Surrogate-model predictions

When B on Si's site next to Sr on Si's site in α-quartz SiO2 (P3221) is calculated with ML-predicted HSE06, the binding energy (positive if they attract) (Fermi level at mid-gap) is -0.04 eV.